# Properties predicted by machine learning for possibly hypothetical materials

monoclinic Rb$_{5}$PaSe$_{5}$ (C2/m)
functional: ML-r²SCAN+rVV10
effective hole mass: 5 m0